Machine-learning estimates, not calculations

monoclinic hafnium(IV) oxide, Mo_Hf–Ti_Hf; ML-estimated DFT-HSE06; pair binding energy for Mo_Hf^+2 + Ti_Hf^0 → (Mo_Hf-Ti_Hf)^+2 (positive if bound): 0.17 eV